Machine-learning estimates, not calculations

| Crystal | Theory | Remark | Result |
|---|---|---|---|
| I4/mcm V5Si3(101) on Pm-3m YbIn(111) | ML-predicted r2SCAN+rVV10 | - | work of interfacial separation 2.84 J/m^2 |
| triclinic CaGe$_{2}$O$_{5}$ (010) on top of monoclinic MgV$_{2}$O$_{6}$ (001) | ML-predicted r2SCAN+rVV10 | - | work of interfacial separation 1.05 J/m^2 |
| face-centered cubic Al (111) on top of hexagonal HfB$_{2}$ (11$\bar{2}$0) | ML-predicted r2SCAN+rVV10 | - | work of interfacial separation 3.37 J/m^2 |
| orthorhombic OsP$_{2}$ (010) on top of tetragonal SnO$_{2}$ (100) | ML-predicted r2SCAN+rVV10 | - | work of interfacial separation 1.67 J/m^2 |
| trigonal Sc$_{2}$C (01$\bar{1}$1) on top of cubic ZrRh$_{3}$ (100) | ML-predicted r2SCAN+rVV10 | - | work of interfacial separation 3.88 J/m^2 |
| I4/mmm Gd2BiO2(001) on R-3m SrCN2(11-20) | ML-predicted r2SCAN+rVV10 | this method failed a lab check: work of separation | work of interfacial separation 1.43 J/m^2 |
| P4/mmm BaNb7O9(001) on P42/mnm TiO2(100) | ML-predicted r2SCAN+rVV10 | this method failed a lab check: work of separation | work of interfacial separation 1.29 J/m^2 |
| C15 PrPt$_{2}$ (110) on top of cubic ScPt$_{3}$ (100) | ML-predicted r2SCAN+rVV10 | - | work of interfacial separation 3.74 J/m^2 |
| Fe (110)/PdCoO$_{2}$ (01$\bar{1}$1) stack | ML-predicted r2SCAN+rVV10 | this method has passed no lab check, and failed one on pairs that react | work of separation (WoS) 3.17 J/m^2 |
| bct In (101) on top of cubic Ag$_{2}$MoO$_{4}$ (111) | ML-predicted r2SCAN+rVV10 | this method failed a lab check: work of separation | work of interfacial separation 0.88 J/m^2 |
| body-centered cubic Mo (110) on top of rhombohedral KYS$_{2}$ (0001) | ML-predicted r2SCAN+rVV10 | this method failed a lab check: work of separation | work of interfacial separation 0.3 J/m^2 |
| hexagonal Nb$_{2}$GaC (0001) on top of orthorhombic PdGe (111) | ML-predicted r2SCAN+rVV10 | - | work of interfacial separation 3.95 J/m^2 |
| hexagonal NbAu$_{2}$ (10$\bar{1}$1) on top of tetragonal LaOBr (001) | ML-predicted r2SCAN+rVV10 | this method failed a lab check: work of separation | work of interfacial separation 0.59 J/m^2 |
| tetragonal NbRu (111) on top of rhombohedral HgIn (01$\bar{1}$2) | ML-predicted r2SCAN+rVV10 | - | work of interfacial separation 2.91 J/m^2 |
| F-43m GaAs(110) on F-43m YNiSb(110) | ML-predicted r2SCAN+rVV10 | - | work of interfacial separation 1.37 J/m^2 |
| tetragonal NbAs (001) on top of tetragonal BaTe$_{3}$ (001) | ML-predicted r2SCAN+rVV10 | this method failed a lab check: work of separation | work of interfacial separation 1.96 J/m^2 |
| cubic Pd$_{3}$Sn (100) on top of monoclinic Ni$_{3}$Sn$_{4}$ (20$\bar{1}$) | ML-predicted r2SCAN+rVV10 | - | work of interfacial separation 3.07 J/m^2 |
| cubic ErAuSn (110) on top of orthorhombic BaMgF$_{4}$ (010) | ML-predicted r2SCAN+rVV10 | - | work of interfacial separation 0.81 J/m^2 |
| P-421c Pd4S(100) on P21/c Bi2O3(010) | ML-predicted r2SCAN+rVV10 | this method failed a lab check: work of separation | work of interfacial separation 1.1 J/m^2 |
| cubic GaAs (111)A on top of orthorhombic RuGa$_{2}$ (001) | ML-predicted r2SCAN+rVV10 | - | work of interfacial separation 1.6 J/m^2 |
| hexagonal LaCu$_{2}$ (10$\bar{1}$0) on top of orthorhombic Cu$_{3}$Sn (001) | ML-predicted r2SCAN+rVV10 | - | work of interfacial separation 2.33 J/m^2 |
| cubic ZrB$_{12}$ (110) on top of H-phase Ti$_{2}$AlN (0001) | ML-predicted r2SCAN+rVV10 | - | work of interfacial separation 5.65 J/m^2 |
| monoclinic Pt$_{3}$Si (11$\bar{1}$) on top of face-centered cubic Au (100) | ML-predicted r2SCAN+rVV10 | - | work of interfacial separation 2.85 J/m^2 |
| Fd-3m TiW(111) [bcc (111)] on P63/mmc Tm(10-10) | ML-predicted r2SCAN+rVV10 | - | work of interfacial separation 3.63 J/m^2 |
| P42/mnm TaO2(100) on Fm-3m Co2MnGe(110) | ML-predicted r2SCAN+rVV10 | - | work of interfacial separation 1.52 J/m^2 |
| tetragonal Cu$_{2}$HgSiTe$_{4}$ (001) on top of cubic Si (100) | ML-predicted r2SCAN+rVV10 | - | work of interfacial separation 1.18 J/m^2 |
| tetragonal PdHg (101) on top of cubic VN (100) | ML-predicted r2SCAN+rVV10 | - | work of interfacial separation 1.45 J/m^2 |
| Im-3m Mo(100) on P3121 IrGe4(10-11) | ML-predicted r2SCAN+rVV10 | - | work of interfacial separation 3.95 J/m^2 |
| trigonal Sb$_{2}$Te (0001) on top of hexagonal Nd (0001) | ML-predicted r2SCAN+rVV10 | - | work of interfacial separation 1.72 J/m^2 |
| I4/mmm In(101) on Pm-3m PaIr3(100) | ML-predicted r2SCAN+rVV10 | - | work of interfacial separation 3.6 J/m^2 |
| P-31m Ta2N(10-10) on R-3m BaTiF6(10-10) | ML-predicted r2SCAN+rVV10 | this method failed a lab check: work of separation | work of interfacial separation 1.15 J/m^2 |
| Fm-3m Ag(110) on R-3m Ba2NF(10-14) | ML-predicted r2SCAN+rVV10 | this method failed a lab check: work of separation | work of interfacial separation 1.14 J/m^2 |